* In0.8125Al0.125Ga0.0625As/AlAsSb (Sb fraction 0.25) heterojunction on a (110) GaAs substrate: ML-HSE06 with spin–orbit coupling (remark: this method failed a lab check) conduction-band offset (AlAs0.75Sb0.25 minus In0.8125Al0.125Ga0.0625As) 0.38 eV
* AlGaAs (Al fraction 0.0625)/InAlP (In fraction 0.8125) heterojunction on a (110) GaSb substrate: ML-HSE06 with spin–orbit coupling (remark: this method failed a lab check) conduction-band offset (In0.8125Al0.1875P minus Al0.0625Ga0.9375As) 0.45 eV
* InAlAs (In fraction 0.1875)/Ge heterojunction on a (001) GaAs substrate: ML-HSE06 with spin–orbit coupling (remark: this method failed a lab check) conduction-band offset (Ge minus In0.1875Al0.8125As) -0.10 eV
* In0.3125Ga0.6875As/Al0.125Ga0.875P on GaP(001): ML-HSE06 with spin–orbit coupling (remark: this method failed a lab check) conduction-band offset (Al0.125Ga0.875P minus In0.3125Ga0.6875As) 0.36 eV
* Zn0.4375Mg0.5625S0.6875Te0.3125/Al0.4375Ga0.5625As0.8125P0.1875 heterojunction on a (001) GaAs substrate: ML-HSE06 with spin–orbit coupling (remark: this method failed a lab check) conduction-band offset (Al0.4375Ga0.5625As0.8125P0.1875 minus Zn0.4375Mg0.5625S0.6875Te0.3125) 0.08 eV
* Ge/Al0.75Ga0.25As0.6875Sb0.3125 on Ge(110): ML-HSE06 with spin–orbit coupling (remark: this method failed a lab check) conduction-band offset (Al0.75Ga0.25As0.6875Sb0.3125 minus Ge) -0.06 eV
* SiGe (Ge fraction 0.90625)/CdMgS (Cd fraction 0.125) heterojunction on a (001) GaAs substrate: ML-HSE06 with spin–orbit coupling (remark: this method failed a lab check) conduction-band offset (Cd0.125Mg0.875S minus Si0.09375Ge0.90625) 0.29 eV
* InGaAs (In fraction 0.125)/SiSn (Sn fraction 0.03125) heterojunction on a (110) Si0.875Sn0.125 substrate: ML-HSE06 with spin–orbit coupling (remark: this method failed a lab check) conduction-band offset (Si0.96875Sn0.03125 minus In0.125Ga0.875As) -0.24 eV
* SiGe (Ge fraction 0.84375)/SiGe (Ge fraction 0.875) heterojunction on a (001) Si0.75Ge0.25 substrate: ML-HSE06 with spin–orbit coupling (remark: this method failed a lab check) conduction-band offset (Si0.125Ge0.875 minus Si0.15625Ge0.84375) 0.01 eV
* In0.3125Al0.3125Ga0.375P/In0.875Al0.125As on CdS0.125Se0.875(001): ML-HSE06 with spin–orbit coupling (remark: this method failed a lab check) conduction-band offset (In0.875Al0.125As minus In0.3125Al0.3125Ga0.375P) -0.54 eV
* AlGaAs (Al fraction 0.125)/In0.0625Al0.0625Ga0.875P heterojunction on a (001) AlAs0.375P0.625 substrate: ML-HSE06 with spin–orbit coupling (remark: this method failed a lab check) conduction-band offset (In0.0625Al0.0625Ga0.875P minus Al0.125Ga0.875As) -0.04 eV
* In0.25Ga0.75As0.6875Sb0.3125/GaAs heterojunction on a (001) InP substrate: ML-HSE06 with spin–orbit coupling (remark: this method failed a lab check) conduction-band offset (GaAs minus In0.25Ga0.75As0.6875Sb0.3125) 0.02 eV
* Zn0.25Mg0.75S0.625Te0.375/HgCdS (Hg fraction 0.5) heterojunction on a (001) InP substrate: ML-HSE06 with spin–orbit coupling (remark: this method failed a lab check) conduction-band offset (Hg0.5Cd0.5S minus Zn0.25Mg0.75S0.625Te0.375) -1.58 eV
* InAlAs (In fraction 0.3125)/GaAsP (P fraction 0.6875) heterojunction on a (001) GaAs0.5P0.5 substrate: ML-HSE06 with spin–orbit coupling (remark: this method failed a lab check) conduction-band offset (GaAs0.3125P0.6875 minus In0.3125Al0.6875As) 0.31 eV
* AlGaAs (Al fraction 0.875)/Si heterojunction on a (110) Ge substrate: ML-HSE06 with spin–orbit coupling (remark: this method failed a lab check) conduction-band offset (Si minus Al0.875Ga0.125As) -0.50 eV
* In0.5Al0.125Ga0.375As/GaAs heterojunction on a (110) AlAs substrate: ML-HSE06 with spin–orbit coupling (remark: this method failed a lab check) conduction-band offset (GaAs minus In0.5Al0.125Ga0.375As) 0.18 eV
* Al0.375Ga0.625N/In0.375Ga0.625N on GaN(0001): ML-HSE06 with spin–orbit coupling (remark: this method failed a lab check) conduction-band offset (In0.375Ga0.625N minus Al0.375Ga0.625N) -1.37 eV
* InAs0.75P0.0625Sb0.1875/ZnTe heterojunction on a (001) ZnTe substrate: ML-HSE06 with spin–orbit coupling (remark: this method failed a lab check) conduction-band offset (ZnTe minus InAs0.75P0.0625Sb0.1875) 1.51 eV
* InGaAs (In fraction 0.5625)/In0.25Al0.75As0.75Sb0.25 heterojunction on a (001) AlP substrate: ML-HSE06 with spin–orbit coupling (remark: this method failed a lab check) conduction-band offset (In0.25Al0.75As0.75Sb0.25 minus In0.5625Ga0.4375As) 0.15 eV
* InP/InAs0.8125Sb0.1875 on InP(001): ML-HSE06 with spin–orbit coupling (remark: this method failed a lab check) conduction-band offset (InAs0.8125Sb0.1875 minus InP) -0.43 eV
* AlGaP (Al fraction 0.8125)/AlAsP (P fraction 0.375) heterojunction on a (001) AlP substrate: ML-HSE06 with spin–orbit coupling (remark: this method failed a lab check) conduction-band offset (AlAs0.625P0.375 minus Al0.8125Ga0.1875P) -0.05 eV
* InAlP (In fraction 0.1875)/InGaP (In fraction 0.4375) heterojunction on a (110) GaAs substrate: ML-HSE06 with spin–orbit coupling (remark: this method failed a lab check) conduction-band offset (In0.4375Ga0.5625P minus In0.1875Al0.8125P) 0.19 eV
* In0.6875Al0.3125As/Zn0.4375Cd0.4375Mg0.125Se on Zn0.625Cd0.375Se(001): ML-HSE06 with spin–orbit coupling (remark: this method failed a lab check) conduction-band offset (Zn0.4375Cd0.4375Mg0.125Se minus In0.6875Al0.3125As) -0.01 eV
* ZnSe/GaAsP (P fraction 0.3125) heterojunction on a (110) AlP substrate: ML-HSE06 with spin–orbit coupling (remark: this method failed a lab check) conduction-band offset (GaAs0.6875P0.3125 minus ZnSe) 0.06 eV
* GaAsP (P fraction 0.625)/In0.9375Al0.0625As0.4375P0.5625 heterojunction on a (001) InP substrate: ML-HSE06 with spin–orbit coupling (remark: this method failed a lab check) conduction-band offset (In0.9375Al0.0625As0.4375P0.5625 minus GaAs0.375P0.625) -0.24 eV
* CdSe/In0.25Al0.1875Ga0.5625As0.125Sb0.875 heterojunction on a (001) InAs substrate: ML-HSE06 with spin–orbit coupling (remark: this method failed a lab check) conduction-band offset (In0.25Al0.1875Ga0.5625As0.125Sb0.875 minus CdSe) 0.67 eV
* InAsP (P fraction 0.625)/ZnSTe (Te fraction 0.3125) heterojunction on a (001) InAs substrate: ML-HSE06 with spin–orbit coupling (remark: this method failed a lab check) conduction-band offset (ZnS0.6875Te0.3125 minus InAs0.375P0.625) 0.46 eV
* GaAs0.75Sb0.25/Zn0.3125Cd0.375Mg0.3125S0.6875Se0.3125 on MgSe(001): ML-HSE06 with spin–orbit coupling (remark: this method failed a lab check) conduction-band offset (Zn0.3125Cd0.375Mg0.3125S0.6875Se0.3125 minus GaAs0.75Sb0.25) 0.16 eV
* In0.3125Al0.4375Ga0.25N/AlGaN (Al fraction 0.125) heterojunction on a (0001) GaN substrate: ML-HSE06 with spin–orbit coupling (remark: this method failed a lab check) conduction-band offset (Al0.125Ga0.875N minus In0.3125Al0.4375Ga0.25N) 0.56 eV
* InP/GaAsSb (Sb fraction 0.8125) heterojunction on a (001) GaSb substrate: ML-HSE06 with spin–orbit coupling (remark: this method failed a lab check) conduction-band offset (GaAs0.1875Sb0.8125 minus InP) 0.19 eV
* Si0.21875Ge0.78125/Si0.15625Ge0.84375 on Si0.75Ge0.25(001): ML-HSE06 with spin–orbit coupling (remark: this method failed a lab check) conduction-band offset (Si0.15625Ge0.84375 minus Si0.21875Ge0.78125) 0.03 eV
* InGaN (In fraction 0.125)/In0.1875Al0.1875Ga0.625N heterojunction on a (10−10) Al0.3125Ga0.6875N substrate: ML-HSE06 with spin–orbit coupling (remark: this method failed a lab check) conduction-band offset (In0.1875Al0.1875Ga0.625N minus In0.125Ga0.875N) 0.04 eV